Estimated by a model fitted to DFT

Task: estimate the surrogate r²SCAN+rVV10 result for FePt (001)/Ta$_2$Ni (211).
Answer: work of separation 6.1 J/m²

Q: What does surrogate r²SCAN+rVV10 give for NiSi$_3$P$_4$ (100)/KF (100)?
A: The work of separation is 0.2 J/m².